# Estimates from a network trained on simulations for real and hypothetical materials

We ran ML-DFT (r2SCAN) on As1 Ge2 Mg1 P3 Zn1 (R3m) and found that its thin-film piezo coefficient e31f (max.) is 0.13 C m⁻².
We ran ML-DFT (r2SCAN) on Ga2 Li2 S3 Te1 (C2) and found that its thin-film piezo coefficient e31f (max.) is 0.22 C m⁻².
We ran ML-r²SCAN+rVV10 and r²SCAN on Ge1 Hg1 La3 Se7 (P6₃) and found that its thin-film piezo coefficient e31f (max.) is 0.8 C m⁻².
When Hf2 O7 Zn3 (Cmc2₁) is calculated with ML-DFT (r2SCAN), the thin-film piezo coefficient e31f (max.) is 1.4 C m⁻².
We ran ML-DFT (r2SCAN) on CuYS2 (P3m1) and found that its thin-film piezo coefficient e31f (max.) is 0.4 C m⁻².
When TlAl7N8 (Cm) is calculated with ML-DFT (r2SCAN), the thin-film piezo coefficient e31f (max.) is 0.9 C m⁻².
When Bi1 Ca1 Ga1 O7 Y2 (Cmm2) is calculated with ML-DFT (r2SCAN), the thin-film piezo coefficient e31f (max.) is 0.8 C m⁻².
We ran ML-r²SCAN+rVV10 and r²SCAN on MgGaAlTeSe3 (P1) and found that its thin-film piezo coefficient e31f (max.) is 0.20 C m⁻².
We ran ML-DFT (r2SCAN) on Be3 Te4 Zn1 (I4̄2m) and found that its thin-film piezo coefficient e31f (max.) is 0.17 C m⁻².
When SrCaHf2N4 (P4mm) is calculated with ML-DFT (r2SCAN), the thin-film piezo coefficient e31f (max.) is 0.9 C m⁻².
We ran ML-r²SCAN+rVV10 and r²SCAN on Ag2ScGaSe4 (I-4) and found that its thin-film piezo coefficient e31f (max.) is 0.31 C m⁻².
We ran ML-r²SCAN+U and HSE06 on Zr9VO20 (P1) and found that its thin-film piezo coefficient e31f (max.) is 0.6 C m⁻².
We ran ML-DFT (r2SCAN) on Ba1 Ga1 H1 Si1 (P3m1) and found that its thin-film piezo coefficient e31f (max.) is 0.31 C m⁻².
We ran ML-DFT (r2SCAN) on Mn1 Mo1 Na3 O8 (R3m) and found that its thin-film piezo coefficient e31f (max.) is 0.12 C m⁻².
We ran ML-r²SCAN and PBEsol+U on Al2 Cr3 Cu1 S8 (R3m) and found that its thin-film piezo coefficient e31f (max.) is 0.10 C m⁻².
We ran ML-DFT (r2SCAN) on B2 Nb3 O12 Rb3 (P31m) and found that its thin-film piezo coefficient e31f (max.) is 1.9 C m⁻².
When Ge2 Mg1 Na4 Se6 (C2) is calculated with ML-DFT (r2SCAN), the thin-film piezo coefficient e31f (max.) is 0.08 C m⁻².
When Li3Nb3O6(ScO3)2 (P31m) is calculated with ML-DFT (r2SCAN), the thin-film piezo coefficient e31f (max.) is 2.2 C m⁻².
When In18 Mo4 O44 Zn1 (P1) is calculated with ML-r²SCAN+U and HSE06, the thin-film piezo coefficient e31f (max.) is 1.1 C m⁻².
We ran ML-r²SCAN+rVV10 and r²SCAN on In4 S1 Se3 (P6₃mc) and found that its thin-film piezo coefficient e31f (max.) is 0.014 C m⁻².
When Cd1 Hg1 S1 Se1 (P3m1) is calculated with ML-DFT (r2SCAN), the thin-film piezo coefficient e31f (max.) is 0.5 C m⁻².
When Ba1 Ge4 N7 Y1 (P6₃mc) is calculated with ML-DFT (r2SCAN), the thin-film piezo coefficient e31f (max.) is 0.25 C m⁻².
When Ac1 Ga1 P2 (R3m) is calculated with ML-DFT (r2SCAN), the thin-film piezo coefficient e31f (max.) is 0.7 C m⁻².
We ran ML-DFT (r2SCAN) on Sr2CuSnO5 (Cmc21) and found that its thin-film piezo coefficient e31f (max.) is 0.9 C m⁻².